Y4Ru2Ag in R-3m / ML-DFT-r2SCAN / predicted band gap E_g: 0.00 eV